Surrogate-model predictions

With ML-estimated hybrid DFT (HSE06), we obtain for interstitial Li next to interstitial vanadium (V, which isn't a vacancy) in diamond cubic Si (Fd-3m) (remark: shallow levels aren't counted) a charge-state transition level (+2/+1) referenced to the VBM of 0.53 eV.
Calculations on the 0 state of the Se_O–V_O complex in ZnO (P63mc) (wurtzite) with estimated HSE06 yield a diffusion barrier of 2.95 eV.
Calculations on the Mg_In-Sc_Ga complex in crystalline InGaZnO4, with Ga and Zn ordered in rows with ML-predicted HSE06 (remark: shallow levels aren't counted) yield a E(+1/0) − E_VBM of 0.16 eV.
With ML-predicted HSE06, we obtain for Ge on Si's site next to a vacancy of Si in SiGe, ordered as zinc blende (the real alloy is random) a binding energy of the pair in charge state -3 of 0.14 eV.
Calculations on Mg on W's site next to a vacancy of S in bulk 2H-WS2 with ML-predicted HSE06 (remark: shallow levels aren't counted) yield a E(0/-1) − E_VBM of 0.67 eV.
Calculations on Te on O's site next to Ti on Zr's site in baddeleyite (ZrO2) with ML-estimated HSE06 (remark: shallow levels aren't counted) yield a thermodynamic charge transition level (+2/0) from the valence band of 1.98 eV.
Calculations on Ca on the B sublattice paired with one Fe atom in place of a host B atom at nearest-neighbour distance in h-BN (P63/mmc) with ML-predicted HSE06 (remark: shallow levels aren't counted) yield a transition level above valence band (+1/0) of 1.33 eV.
With ML-estimated hybrid DFT (HSE06), we obtain for the complex formed by vanadium at an interstitial site and a Be-on-Al substitution in 2H-AlN a complex binding energy (p-type limit, EF = Ev, energy cost of separating the pair) of 1.88 eV.
Calculations on S on O's site next to interstitial Fe in α-quartz SiO2 with surrogate HSE06 (remark: shallow levels aren't counted) yield a transition level above valence band (0/-1) of 7.43 eV.
With surrogate HSE06, we obtain for a complex of Ag substituting for Hf and a H interstitial in monoclinic HfO2 (remark: shallow levels aren't counted) a ε(+1/0) referenced to the valence band edge of 0.55 eV.
Calculations on interstitial vanadium diffusion in carborundum (SiC) (F-43m, #216) (3C, q=+2) with estimated r2SCAN meta-GGA yield a migration barrier of 2.87 eV.
With ML-HSE06, we obtain for the C_O substitutional defect with a single Mn atom replacing Ge as its nearest neighbour in α-quartz GeO2 (remark: shallow levels aren't counted) a +3/+2 level, VBM-referenced of 0.83 eV.